Estimates, from a fitted model

For each compound: ML-estimated highest optical mode frequency [cm⁻¹]; ML-estimated enthalpy of formation from the elements [eV/atom]; ML-estimated nanoindentation hardness [gigapascals]
Rb6NiCl8 | 227 -1.96 0.64
SrSi3SnO9 | 1099 -2.97 7.7
HNBr2 | 2461 0.04 0.55
Tb2Te4S11 (C2/c) | 393 -0.66 1.6
Ce0.8La0.2O3H3 | 3414 -2.10 3.8
SmY4Se5 | 215 -2.09 2.6